Surrogate-model predictions

- polar orthorhombic HfO2, diffusion of interstitial palladium, neutral charge state: surrogate DFT-r2SCAN migration barrier 1.17 eV
- 2H-MoS2, complex of yttrium at the molybdenum position and an interstitial oxygen atom: ML-estimated DFT-HSE06 binding energy (energy released on pairing) for neutral pair from neutral constituents 0.47 eV
- alpha-quartz SiO2 (P3221), complex of boron at the silicon position and yttrium at the silicon position: ML-predicted DFT-HSE06 (remark: shallow levels aren't counted) (+/0) defect level above the top of the valence band 1.06 eV
- zinc-blende SiGe, complex of selenium at the germanium position and an interstitial potassium atom, ordered alloy structure: ML-predicted DFT-HSE06 binding energy (energy released on pairing) for Fermi level at the valence band maximum -0.57 eV
- monoclinic Ga2O3, complex of an interstitial lithium atom and an interstitial vanadium atom: surrogate DFT-HSE06 (remark: shallow levels aren't counted) (4+/3+) defect level above the top of the valence band 1.63 eV
- m-ZrO2, complex of magnesium at the zirconium position and an interstitial manganese atom: estimated DFT-HSE06 binding energy (energy released on pairing) for Mg_Zr′′ + Mn_i^• -> (Mg_Zr–Mn_i)′ 1.17 eV
- HfZrO4 (Pc), complex of gallium at the zirconium position and indium at the hafnium position, ordered alloy structure: estimated DFT-HSE06 binding energy (energy released on pairing) for Ga_Zr^× + In_Hf^× -> (Ga_Zr–In_Hf)^× 0.82 eV
- h-BN (P63/mmc), Zn on B's site next to interstitial H: surrogate DFT-HSE06 binding energy (energy released on pairing) for Zn_B^× + H_i^• -> (Zn_B–H_i)^• 1.34 eV
- AlN, complex of germanium at the aluminum position and an interstitial carbon atom: surrogate DFT-HSE06 binding energy (energy released on pairing) for Ge_Al^• + C_i^•• -> (Ge_Al–C_i)^••• -1.11 eV
- alpha-Al2O3, complex of phosphorus at the oxygen position and an oxygen self-interstitial: ML-predicted DFT-HSE06 binding energy (energy released on pairing) for P_O^•• + O_i^× -> (P_O–O_i)^•• 3.17 eV
- cubic diamond (C), complex of a scandium substitutional and a carbon self-interstitial: estimated DFT-HSE06 binding energy (energy released on pairing) for neutral pair from neutral constituents 3.81 eV
- fluorite CaF2, complex of phosphorus at the fluorine position and a fluorine-site vacancy: ML-predicted DFT-HSE06 binding energy (energy released on pairing) for P_F′′ + V_F^× -> (P_F–V_F)′′ 0.67 eV
- 3C-SiC, complex of ruthenium at the carbon position and an interstitial iron atom: estimated DFT-HSE06 binding energy (energy released on pairing) for Ru_C^•• + Fe_i^• -> (Ru_C–Fe_i)^••• -0.31 eV
- bixbyite In2O3 (Ia-3), complex of an interstitial copper atom and an interstitial copper atom: ML-predicted DFT-HSE06 binding energy (energy released on pairing) for neutral pair from neutral constituents 0.1 eV
- diamond-cubic Ge (Fd-3m), Be on Ge's site next to interstitial Ni: estimated DFT-HSE06 (remark: shallow levels aren't counted) (-/2-) defect level above the top of the valence band 0.46 eV
- GaAs, complex of tin at the gallium position and zirconium at the gallium position: ML-predicted DFT-HSE06 binding energy (energy released on pairing) for Sn_Ga^• + Zr_Ga^• + 2 e⁻ -> (Sn_Ga–Zr_Ga)^× -0.26 eV
- C-type Y2O3, complex of zinc at the yttrium position and an interstitial lithium atom: surrogate DFT-HSE06 (remark: shallow levels aren't counted) (0/2-) defect level above the top of the valence band 4.91 eV
- hafnon (HfSiO4), complex of manganese at the hafnium position and nickel at the hafnium position: surrogate DFT-HSE06 binding energy (energy released on pairing) for Fermi level at the conduction band minimum -1.84 eV
- Si, complex of an interstitial copper atom and an interstitial lithium atom: ML-DFT-HSE06 binding energy (energy released on pairing) for Cu_i^• + Li_i^• -> (Cu_i–Li_i)^•• -0.23 eV
- InGaZnO4 (P2/m), Ge on In's site next to a vacancy of Ga, an ordered alloy: ML-estimated DFT-HSE06 binding energy (energy released on pairing) for neutral pair from neutral constituents 1.63 eV
- GaN, diffusion of interstitial manganese, neutral charge state: estimated DFT-HSE06 migration barrier 0.92 eV
- rutile (TiO2), complex of indium at the titanium position and a titanium-site vacancy: surrogate DFT-HSE06 binding energy (energy released on pairing) for In_Ti′ + V_Ti^× -> (In_Ti–V_Ti)′ 0.12 eV
- GaP, diffusion of the C_P-V_P complex, 2+ charge state: surrogate DFT-r2SCAN migration barrier 2.41 eV
- β-Si3N4 (P63/m), In on Si's site next to interstitial Si: ML-DFT-HSE06 (remark: shallow levels aren't counted) (+/0) defect level above the top of the valence band 3.46 eV
- wurtzite BeO (P63mc), complex of carbon at the oxygen position and lithium at the beryllium position: ML-DFT-HSE06 binding energy (energy released on pairing) for Fermi level at the valence band maximum 3.08 eV
- rhombohedral LaAlO3, diffusion of interstitial arsenic, 1+ charge state: ML-predicted DFT-r2SCAN migration barrier 1.37 eV
- 2H-WSe2 (P63/mmc), complex of niobium at the tungsten position and tantalum at the tungsten position: ML-DFT-HSE06 binding energy (energy released on pairing) for neutral pair from neutral constituents -0.2 eV
- cuprite Cu2O, complex of boron at the copper position and an oxygen self-interstitial: ML-predicted DFT-HSE06 (remark: shallow levels aren't counted) (2+/+) defect level above the top of the valence band 0.22 eV
- ZnO, complex of iron at the zinc position and yttrium at the zinc position: ML-DFT-HSE06 binding energy (energy released on pairing) for Fermi level in the middle of the gap -0.34 eV
- MgO, complex of phosphorus at the magnesium position and an interstitial iron atom: surrogate DFT-HSE06 binding energy (energy released on pairing) for P_Mg′′ + Fe_i^× -> (P_Mg–Fe_i)′′ 2.3 eV